Calculated results with some random noise added

compound & space group & system & method & remark & result \\
\hline
germanium & - & W on interstitial sites in the +1 charge state, unpaired electrons: 1 & approximate r2SCAN & The search reached its limit of time before it had tried every likely hop, so a lower path is likelier than usual; If the spin changes on the way, to 3 unpaired electrons, the barrier in r2SCAN in the smaller cell could be as low as 0.66 eV & diffusion barrier (in all three dimensions) 1.13 eV \\
Al2O3 & C2/m & Cl migration by the vacancy mechanism, θ-phase, on O's site, paired with a vacancy of O, charge +1 & approximate r2SCAN & At the highest saddle the closed shell isn't the lowest electronic state & migration energy (along [0 1 0]) 4.5 eV \\
Hf0.5Zr0.5O2 in hafnia's polar orthorhombic form, with Hf and Zr in alternate (001) planes & - & Sb_int [+5] & approximate HSE06 & The r2SCAN search in the smaller supercell gave a path whose top lies 0.3 eV above this path's highest saddle in that same cell; In r2SCAN the search met a form with two or more host atoms on other elements' sites, 2.4 eV under the path's top & rate-limiting migration barrier (within the (0 1 0) plane) 2.88 eV \\
fluorite CaF2 & - & H(i)^+1 & approximate r2SCAN & - & energy barrier for diffusion (excluding formation) (in all three dimensions) 0.28 eV \\
SiGe & F-43m & Sb migration by the interstitial mechanism, ordered zinc-blende, charge -1 & approximate r2SCAN & - & migration energy (within the (1 -1 -1) plane) 0.96 eV \\
β-Ga2O3 & - & Mn interstitial carrying total charge +2, unpaired electrons: 5 & approximate r2SCAN & - & migration barrier (along [0 1 0]) 0.64 eV \\
bulk hexagonal BN & - & interstitial Ag in charge state 0, unpaired electrons: 1 & approximate HSE06 & - & diffusion barrier (within the (0 0 1) plane) 0.12 eV \\
bixbyite Y2O3 & - & Ca atom at an interstitial site with charge +2 & approximate r2SCAN & - & kinetic barrier to long-range diffusion (in all three dimensions) 1.7 eV \\